Formula  Symmetry  Theory  Cohesive energy with SOC [eV/atom]
Ir3P4  R-3m, #166  ML-r²SCAN  5.26
TaIrPdAl  F-43m, #216  ML-r²SCAN  6.08
Nb3IrRu3Pt  P3121, #152  ML-r²SCAN  6.58
Y8CuNiSn6S5  Cmc21, #36  ML-r²SCAN  4.93
Y6La5S  C2/m, #12  ML-r²SCAN+rVV10  4.40
LiAu3  Pm-3m, #221  ML-r²SCAN  3.41
CaCu8Sb4  I4/m, #87  ML-r²SCAN  3.40
Y4NiAg3  P4/mmm, #123  ML-r²SCAN  4.05
AgP4  I4/m  ML-r²SCAN  3.28
Ba2Ir2CaSn3  Cm, #8  ML-r²SCAN  4.13
Zr8Be7Al15  Imm2, #44  ML-r²SCAN  4.62
AlRh5As  P4/mmm, #123  ML-r²SCAN  5.11
TbHf2C  Pbca  ML-r²SCAN  6.41
SmTaB4  P6/mmm, #191  ML-r²SCAN+rVV10  6.99
ScV2NbC4  P2/m, #10  ML-r²SCAN  6.92
YHfMn4As4  P-3m1, #164  ML-r²SCAN  4.24
NpZn2Ni3Ge3  P3m1, #156  ML-r²SCAN  3.88
AgV2O6  C2/c, #15  ML-r²SCAN  5.18
Sr2MgRh4Ge3  P-4m2, #115  ML-r²SCAN  4.51
Co2IrSb6  P-31m, #162  ML-r²SCAN  3.54
Rb2KGaSb2  Ibam, #72  ML-r²SCAN+rVV10  2.37
CaYZn2Ga  Imm2, #44  ML-r²SCAN  2.86
Zr2RuPdSb2  C2/c, #15  ML-r²SCAN  5.26
Cs4GeBr6  R-3c, #167  ML-r²SCAN+rVV10  3.03